{"formula": "Pnnm CaBr2(010) on Fd-3m Si(100), fit 4", "xc": "ML-r²SCAN+rVV10 with HSE06 band edges", "conduction band offset Ec(film) − Ec(substrate) [eV]": 1.94}
{"formula": "Pnma Ca3AsN(110) on I41/a HfGeO4(112)", "xc": "ML-r²SCAN+rVV10 with HSE06 band edges", "conduction band offset Ec(film) − Ec(substrate) [eV]": -0.71}
{"formula": "F-43m VFeSb(110) on Fm-3m MgO(100)", "xc": "ML-r²SCAN+rVV10 with HSE06 band edges", "conduction band offset Ec(film) − Ec(substrate) [eV]": -2.33}
{"formula": "Th2N2Te(103)/Ga2AsP(100) [zincblende (110)] heterostructure", "xc": "ML-r²SCAN+rVV10 with HSE06 band edges", "conduction band offset Ec(film) − Ec(substrate) [eV]": -0.01}
{"formula": "ZnTe(110)/Sr2B2O5(001) heterostructure", "xc": "ML-r²SCAN+rVV10 with HSE06 band edges", "conduction band offset Ec(film) − Ec(substrate) [eV]": -1.49}
{"formula": "cubic CdS(110)/Te3SeO8(001) heterostructure", "xc": "ML-r²SCAN+rVV10 with HSE06 band edges", "conduction band offset Ec(film) − Ec(substrate) [eV]": -0.88}
{"formula": "RbHoS2(0001)/monoclinic Al2O3(100) heterostructure", "xc": "ML-r²SCAN+rVV10 with HSE06 band edges", "remark": "4f levels left out", "conduction band offset Ec(film) − Ec(substrate) [eV]": 1.86}
{"formula": "AuBr(001)/ZnP2(001) heterostructure", "xc": "ML-r²SCAN+rVV10 with HSE06 band edges", "conduction band offset Ec(film) − Ec(substrate) [eV]": -0.37}
{"formula": "La3TaO7(110)/Ag2BaSnS4(010) heterostructure", "xc": "ML-r²SCAN+rVV10 with HSE06 band edges", "conduction band offset Ec(film) − Ec(substrate) [eV]": 1.81}
{"formula": "R-3m GaGeTe(0001) on C2/c BiVO4(010)", "xc": "ML-r²SCAN+rVV10 with HSE06 band edges", "conduction band offset Ec(film) − Ec(substrate) [eV]": 0.52}
{"formula": "hexagonal MoS2(0001)/Ca4P2O(001) heterostructure", "xc": "ML-r²SCAN+rVV10 with HSE06 band edges", "conduction band offset Ec(film) − Ec(substrate) [eV]": -1.24}
{"formula": "CdTe(100)/hexagonal Si3N4(10-10) heterostructure", "xc": "ML-r²SCAN+rVV10 with HSE06 band edges", "conduction band offset Ec(film) − Ec(substrate) [eV]": -3.24}
{"formula": "Pnma Sb2Se3(100) on Pnma SrV2O6(001)", "xc": "ML-r²SCAN+rVV10 with HSE06 band edges", "conduction band offset Ec(film) − Ec(substrate) [eV]": -0.36}
{"formula": "cubic SrZrO3(100)/Pb2OClF(010) heterostructure, fit 2", "xc": "ML-r²SCAN+rVV10 with HSE06 band edges", "conduction band offset Ec(film) − Ec(substrate) [eV]": 2.50}
{"formula": "ZrS2(0001)/BeF2(10-11) heterostructure", "xc": "ML-r²SCAN+rVV10 with HSE06 band edges", "conduction band offset Ec(film) − Ec(substrate) [eV]": -3.80}
{"formula": "Pnma BaCl2(001) on F-43m ZnS(111)A, fit 2", "xc": "ML-r²SCAN+rVV10 with HSE06 band edges", "conduction band offset Ec(film) − Ec(substrate) [eV]": 0.89}
{"formula": "SrZrN2(10-14)/MgTe2O5(010) heterostructure", "xc": "ML-r²SCAN+rVV10 with HSE06 band edges", "conduction band offset Ec(film) − Ec(substrate) [eV]": -0.84}
{"formula": "R-3m KBiS2(10-11) on I41/amd HfSiO4(110)", "xc": "ML-r²SCAN+rVV10 with HSE06 band edges", "conduction band offset Ec(film) − Ec(substrate) [eV]": -2.23}
{"formula": "ZrS3(001)/ScAl3C3(0001) heterostructure", "xc": "ML-r²SCAN+rVV10 with HSE06 band edges", "conduction band offset Ec(film) − Ec(substrate) [eV]": -0.50}
{"formula": "Cu2CdSnS4(001)/GaAs(111)B heterostructure", "xc": "ML-r²SCAN+rVV10 with HSE06 band edges", "conduction band offset Ec(film) − Ec(substrate) [eV]": -1.45}
{"formula": "BaSiO3(001)/SiC(110) (F-43m) heterostructure", "xc": "ML-r²SCAN+rVV10 with HSE06 band edges", "conduction band offset Ec(film) − Ec(substrate) [eV]": 1.33}
{"formula": "Ba2OTe(001)/Cs2Se3(010) heterostructure", "xc": "ML-r²SCAN+rVV10 with HSE06 band edges", "conduction band offset Ec(film) − Ec(substrate) [eV]": 0.75}
{"formula": "NbFeSb(110)/In2O3(110) heterostructure", "xc": "ML-r²SCAN+rVV10 with HSE06 band edges", "conduction band offset Ec(film) − Ec(substrate) [eV]": 1.22}
{"formula": "Xe(100)/trigonal GeO2(01-11) heterostructure, fit 2", "xc": "ML-r²SCAN+rVV10 with HSE06 band edges", "conduction band offset Ec(film) − Ec(substrate) [eV]": 3.59}
{"formula": "SiO2(100) (I-42d)/YNbO4(010) heterostructure", "xc": "ML-r²SCAN+rVV10 with HSE06 band edges", "conduction band offset Ec(film) − Ec(substrate) [eV]": 1.99}
{"formula": "InGaAs2(100) [zincblende (110)]/Hg2GeSe4(001) heterostructure", "xc": "ML-r²SCAN+rVV10 with HSE06 band edges", "conduction band offset Ec(film) − Ec(substrate) [eV]": 0.31}
{"formula": "LaYO3(100)/AlNbO4(20-1) heterostructure", "xc": "ML-r²SCAN+rVV10 with HSE06 band edges", "conduction band offset Ec(film) − Ec(substrate) [eV]": 1.71}
{"formula": "RbBr(100)/LaVO4(001) heterostructure", "xc": "ML-r²SCAN+rVV10 with HSE06 band edges", "conduction band offset Ec(film) − Ec(substrate) [eV]": 1.37}
{"formula": "Pnma SrH2(100) on F-43m SiC(110), fit 2", "xc": "ML-r²SCAN+rVV10 with HSE06 band edges", "conduction band offset Ec(film) − Ec(substrate) [eV]": 1.11}
{"formula": "Cu2CdSnTe4(001)/ZrGeTe4(010) heterostructure", "xc": "ML-r²SCAN+rVV10 with HSE06 band edges", "conduction band offset Ec(film) − Ec(substrate) [eV]": -0.06}
{"formula": "cubic ZrO2(111)/Ca2PI(0001) heterostructure", "xc": "ML-r²SCAN+rVV10 with HSE06 band edges", "conduction band offset Ec(film) − Ec(substrate) [eV]": 0.59}
{"formula": "PbZrO3(100)/Sc2O2S(0001) heterostructure", "xc": "ML-r²SCAN+rVV10 with HSE06 band edges", "conduction band offset Ec(film) − Ec(substrate) [eV]": 0.42}